Predictions of a model fitted to DFT for known or invented materials:

We ran ML-r2SCAN+rVV10 on amorphous Te₀.₅₅Se₀.₃₈Sb₀.₀₇ (remark: a learned potential made the glass) and found that its formation energy is 0.07 eV atom⁻¹. We ran ML-r2SCAN with hybrid band edges on a Ge channel with an a-Be₀.₉Mg₀.₁O dielectric (remark: a learned potential made the glass; this method failed a lab check) and found that its conduction-band offset ΔEc (Be₀.₉Mg₀.₁O₁ relative to Ge) is 3.87 eV. We ran ML-r²SCAN on a neutral missing C atom in C₂TmZn [Amm2] (C-rich growth conditions) and found that its E_f is 1.19 eV. When In0.1875Al0.75Ga0.0625As/Cd0.625Mg0.375S on In0.4375Ga0.5625As(001) is calculated with ML-HSE06 + spin-orbit coupling (remark: this method failed a lab check), the VBM of In₀.₁₈₇₅Al₀.₇₅Ga₀.₀₆₂₅As relative to Cd₀.₆₂₅Mg₀.₃₇₅S is 1.47 eV. We ran ML-r2SCAN+rVV10 with HSE06 band edges on RbI(100) with a Cu(110) overlayer, fit 3 (remark: this method failed a lab check) and found that its Ec − EF at the interface is 1.51 eV. We ran ML-HSE06 + spin-orbit coupling on GaAs0.9375P0.0625/Al0.875Ga0.125As on InP(110) (remark: this method failed a lab check) and found that its CBM of Al₀.₈₇₅Ga₀.₁₂₅As relative to GaAs₀.₉₃₇₅P₀.₀₆₂₅ is 0.69 eV. We ran ML-HSE06 + spin-orbit coupling on InₓGa₁₋ₓAs (x = 0.6875)/InAs₁₋ₓSbₓ (x = 0.0625), (001) orientation, at the in-plane lattice constant of InP (remark: this method failed a lab check) and found that its CBM of InAs₀.₉₃₇₅Sb₀.₀₆₂₅ relative to In₀.₆₈₇₅Ga₀.₃₁₂₅As is -0.07 eV. When the (100) surface of Ge3As4 [I-42m] is calculated with ML-r2SCAN+rVV10, the E_vac − E_VBM is 5.04 eV. We ran ML-r2SCAN+rVV10 on SrCu2Se2 [Pnma] (at 300 K) and found that its kL (no isotope scattering) is 0.90 W/(m·K). We ran an ML model of the study of adsorption in HSE06 (starting from r2SCAN's structures) on AlCa₂Pd₉Sn₆ (201̄) [C2/m] and found that its HSE06-calculated hydrogen adsorption energy ΔE_H is -0.27 eV. We ran ML-r2SCAN+U on AlGaO₄Zn (112̄0) [R3m] and found that its E_vac − E_VBM is 6.50 eV. When MgCl3 [P212121] is calculated with ML-r2SCAN+U, the enthalpy of formation is -1.58 eV atom⁻¹. When amorphous Si₀.₅₁Hf₀.₄₉O₂ is calculated with ML-r2SCAN+rVV10 (remark: a learned potential made the glass), the E is 89 GPa. We ran ML-r2SCAN+rVV10 with HSE06 band edges on P6222 TaGe2(0001) on C2/m As2Te3(100) (remark: this method failed a lab check) and found that its Ec − EF at the interface is 0.23 eV. We ran ML-r²SCAN on the a-HfO₂–largely disordered Ca₃Sc interface, with 2 interfacial O atoms per nm² (remark: a learned potential made the glass) and found that its rigid work of separation is 3.58 J/m². We ran ML-r2SCAN+rVV10 with HSE06 band edges on a substitutional I impurity at the Se site in Se₃Sr [Aea2] (remark: further charges may be stable) and found that its ε(0/-) − Ev is 0.58 eV.